Estimates for ideal, clean interfaces

compound, method, remark, interfacial work of separation [J m⁻²]
LuMg(110) on top of rock-salt NbN(100), ML-r²SCAN+rVV10, -, 2.91
Pd7Se2(001) on top of BaO(100), ML-r²SCAN+rVV10, this method failed a lab check: work of separation, 1.22
P63/mmc Ti2GaC(0001) on I4/mmm ZrAl3(001), ML-r²SCAN+rVV10, -, 4.01
Ni2In3(01-11) on top of Zr5Te6(11-20), ML-r²SCAN+rVV10, -, 1.56
ThP(100) on top of CaZrO3(010), ML-r²SCAN+rVV10, this method failed a lab check: work of separation, 1.89
I41/a SrMoO4(001) on P21/m HfSe3(001), ML-r²SCAN+rVV10, -, 0.27
RbBr(100) on top of SrNiF6(10-10), ML-r²SCAN+rVV10, -, 0.43
CuBSe2(101) on top of Ge(110), ML-r²SCAN+rVV10, -, 1.15
Cu2GeTe3(010) on top of Nb2GaC(0001), ML-r²SCAN+rVV10, -, 2.86
TiAlN2(001) [rock salt (100)] on top of PdAs2(110), ML-r²SCAN+rVV10, -, 1.77
Ir3Si(110) on top of body-centered cubic W(110), ML-r²SCAN+rVV10, -, 6.73
body-centered cubic W(111) on top of ThRh3(111), ML-r²SCAN+rVV10, -, 4.5
MgBe2N2(0001) on top of MgMoN2(10-10), ML-r²SCAN+rVV10, -, 1.27
TbHg(100) on top of Pt3Ge2(101), ML-r²SCAN+rVV10, -, 3.51
Pt(001) coating on orthorhombic perovskite-type CaSnO3(001), ML-r²SCAN+rVV10, this method failed a lab check: a work of adhesion's change between two substrates, 2.01
LaGa2(10-12) on top of TaN(11-20) (P-62m), ML-r²SCAN+rVV10, -, 2.17
ZrNi3(0001) on top of MoGe2(100), ML-r²SCAN+rVV10, -, 3.51
TiAl(001) on top of PtGe(001), ML-r²SCAN+rVV10, -, 3.85
La4Ti3O12(01-12) on top of BaGeO3(001), ML-r²SCAN+rVV10, -, 1.12
A15 W(100) on top of Ca3SnO(110), ML-r²SCAN+rVV10, this method failed a lab check: work of separation, 1.79
Ti3Al(10-10) on top of ScB2(11-20), ML-r²SCAN+rVV10, -, 3.76
I4/mmm Na2HgO2(110) on Aea2 Si2CN4(100), ML-r²SCAN+rVV10, -, 1.67
Pmn21 Cu2MgSiSe4(010) on R-3 BiI3(0001), ML-r²SCAN+rVV10, -, 0.2
Fe(110) coating on MnP-type PdSi(111), ML-r²SCAN+rVV10, "this method has passed no lab check, and failed one on pairs that react", 3.7
MgAl2C2(10-11) on top of RbTbSe2(10-11), ML-r²SCAN+rVV10, -, 0.56
Pmn21 WTe2(001) on R-3m KDyS2(10-14), ML-r²SCAN+rVV10, this method failed a lab check: work of separation, 0.28
P63/mmc La(0001) on P6222 NbSi2(0001), ML-r²SCAN+rVV10, -, 2.93
Cr(110) coating on Al-ended 211 MAX-type Ti2AlN(0001), ML-r²SCAN+rVV10, "this method has passed no lab check, and failed one on pairs that react", 3.74
P6/mmm YGa2(10-11) on P6/mmm NbB2(10-11), ML-r²SCAN+rVV10, -, 2.2
PdCu3(100) on top of Mo2B(211), ML-r²SCAN+rVV10, -, 3.86
RbSmO2(0001) on top of cubic GeTe(111), ML-r²SCAN+rVV10, -, 0.44
Bi2Ru2O7(100) on top of RbAlF4(111), ML-r²SCAN+rVV10, this method failed a lab check: work of separation, 0.55